Estimates for ideal, clean interfaces

Calculations on I4/mmm TaNi2(001) on Fm-3m Cs2PbCl6(100) with surrogate r²SCAN+rVV10 (remark: this method failed a lab check: work of separation) yield a work per unit area to separate the interface into two free surfaces of 0.6 J/m². With surrogate r²SCAN+rVV10, we obtain for AlInN2 (100) [wurtzite (11-20)] covered by ZnGeAs2 (100) a work per unit area to separate the interface into two free surfaces of 1.54 J/m². Calculations on CaZnF4 (001) covered by VN (100) with surrogate r²SCAN+rVV10 (remark: this method failed a lab check: work of separation) yield a work per unit area to separate the interface into two free surfaces of 0.8 J/m². With surrogate r²SCAN+rVV10, we obtain for HoNiSb (110) covered by KF (100) a work per unit area to separate the interface into two free surfaces of 0.6 J/m². Calculations on GaSb (100) covered by ZrNi3 (0001) with surrogate r²SCAN+rVV10 (remark: this method failed a lab check: work of separation) yield a work per unit area to separate the interface into two free surfaces of 2.49 J/m². Calculations on Cu3Au (111)/Al-terminated γ-LiAlO2-type LiAlO2 (101) with surrogate r²SCAN+rVV10 (remark: this method failed a lab check: a work of adhesion's change between two substrates) yield a reversible work per unit area to separate the interface into two free surfaces of 1.15 J/m². Calculations on Cu (110) covered by Cd (0001) with surrogate r²SCAN+rVV10 yield a work per unit area to separate the interface into two free surfaces of 2.26 J/m². Calculations on CdBr2 (0001) covered by Cu (100) with surrogate r²SCAN+rVV10 (remark: this method failed a lab check: work of separation) yield a work per unit area to separate the interface into two free surfaces of 0.37 J/m². Calculations on YPt2 (100) covered by TiAlN2 (001) [rock salt (100)] with surrogate r²SCAN+rVV10 yield a work per unit area to separate the interface into two free surfaces of 2.36 J/m². With surrogate r²SCAN+rVV10, we obtain for SrTl (100) covered by Nb5Te4 (100) a work per unit area to separate the interface into two free surfaces of 0.87 J/m². With surrogate r²SCAN+rVV10, we obtain for Ta5Ge3 (110) covered by FeSn (10-10) a work per unit area to separate the interface into two free surfaces of 3.01 J/m². Calculations on SrP (10-10) covered by Mo2GaC (0001) with surrogate r²SCAN+rVV10 (remark: this method failed a lab check: work of separation) yield a work per unit area to separate the interface into two free surfaces of 2.96 J/m². With surrogate r²SCAN+rVV10, we obtain for Ni (111)/Mn5Si3-type Ti5Si3 (10−10) (remark: this method has passed no lab check, and failed one on pairs that react) a reversible work per unit area to separate the interface into two free surfaces of 4.64 J/m². With surrogate r²SCAN+rVV10, we obtain for TbAsO4 (100) covered by cubic GeTe (111) a work per unit area to separate the interface into two free surfaces of 0.37 J/m². With surrogate r²SCAN+rVV10, we obtain for SrGeO3 (11-1) covered by SrH2 (100) a work per unit area to separate the interface into two free surfaces of 0.82 J/m². Calculations on Ga2Te5 (100) covered by AlB2-type YSi2 (10-11) with surrogate r²SCAN+rVV10 (remark: this method failed a lab check: work of separation) yield a work per unit area to separate the interface into two free surfaces of 0.6 J/m².